Estimates from a network trained on simulations for possibly hypothetical materials.

| Crystal | Functional | Remark | DC dielectric constant |
|---|---|---|---|
| a-Ga–Ge–O (32.1 at.% Ga, 6.6 at.% Ge and 61.3 at.% O) | ML-r2SCAN | a learned potential made the glass | 10.7 |
| a-Al–Si–Zr–Ti–O (14.3 at.% Al, 10.4 at.% Si, 6.1 at.% Zr, 5 at.% Ti and 64.3 at.% O) | ML-r2SCAN | a learned potential made the glass | 9.9 |
| a-NbCNH (atomic ratio Nb:C:N:H = 12:18:18:52, density 2.296 g/cm³) | ML-r2SCAN | a learned potential made the glass | 9.6 |
| a-InGeSe (atomic ratio In:Ge:Se = 11:14:75) | ML-r2SCAN | a learned potential made the glass | 11.0 |
| a-SbSeS (atomic ratio Sb:Se:S = 29:34:37) | ML-r2SCAN | a learned potential made the glass | 19.1 |
| a-AlSbSe (atomic ratio Al:Sb:Se = 24:50:26) | ML-r2SCAN | a learned potential made the glass | 23.2 |
| amorphous SnInSb alloy (atomic ratio Sn:In:Sb = 77:15:8) | ML-r2SCAN | a learned potential made the glass | 27.6 |
| a-In–Si–P–O (19.2 at.% In, 10.7 at.% Si, 5.7 at.% P and 64.4 at.% O) | ML-r2SCAN | a learned potential made the glass | 9.7 |